These calculated values have been blurred a little, so none is exact.

For Na as an interstitial at the interface of Ge on Si(001) (1.69×10¹⁴ per cm²), the approximate hybrid DFT (HSE06) segregation energy (from the interior of Si) is -0.3 eV.
Within approximate DFT (r2SCAN), the segregation energy (from the interior of In0.5Ga0.5P) for substitutional Be on the Ga or In site at the In0.5Ga0.5P/GaAs(001) heterointerface (1.56×10¹⁴ per cm²) comes to about -0.21 eV.
Entry for substitutional Fe on the Al or Ga site at the AlN/GaN(0001) heterointerface (2.85×10¹⁴ per cm²): approximate hybrid DFT (HSE06) segregation energy (from the interior of AlN) = about -0.01 eV.
The segregation energy (from the interior of Si) obtained with approximate hybrid DFT (HSE06) for C_Ge or C_Si at the Ge/Si(111) interface (1.95×10¹⁴ per cm²) is about -0.10 eV.
Here the segregation energy (from the interior of In0.5Ga0.5P) for substitutional B on the Ga or In site at the In0.5Ga0.5P/GaAs(001) heterointerface (0.78×10¹⁴ per cm²) is given by approximate DFT (r2SCAN) as -0.06 eV.
The entry for Al in place of Si at the interface of GaP on Si(001) (1.69×10¹⁴ per cm²) records the approximate hybrid DFT (HSE06) segregation energy (from the interior of Si) as about -1.12 eV.
Question: For Cu as an interstitial at the interface of In0.5Ga0.5As on InP(001) (1.43×10¹⁴ per cm²), what is the segregation energy (from the interior of InP) in approximate DFT (r2SCAN)? Answer: -0.08 eV.
